Every entry in this file is a machine-learned estimate of what the listed functional would return, not a calculated or measured result. Some random noise has been added.

In this work, the binding energy (separated minus paired, all defects neutral) for the Y_B substitutional defect paired with one Ru atom in an interstitial position at nearest-neighbour distance in bulk hexagonal BN at the ML-HSE06 level is 1.83 eV.
The association energy (energy released on pairing, with all species neutral) for one C atom in place of a host O atom adjacent to the Bi-on-O substitution in MgO, according to ML-HSE06, is about 2.0 eV.
For the defect-pair binding energy (all species neutral, positive for attraction) of Pd on the Ga sublattice and a single Ru interstitial in adjacent positions in the GaSb (F-43m) lattice, ML-HSE06 yields about 0.8 eV.
In the ML-HSE06 description of interstitial N as a nearest neighbour of an interstitial Zr atom in rock-salt MgO, the pair dissociation energy (energy needed to split the neutral pair into isolated neutral defects) is 7.3 eV.
Question: For interstitial Sc as a nearest neighbour of Cr on the Ga sublattice in zinc-blende GaAs, what is the association energy (energy released on pairing, with all species neutral) in ML-HSE06? Answer: about 1.5 eV.
The ML-HSE06 prediction for the pair binding strength (energy by which the neutral pair lies below its separate neutral constituents) of a complex of the Ta interstitial and Sb occupying one O site at nearest-neighbour separation in anatase TiO2 is about 2.0 eV.
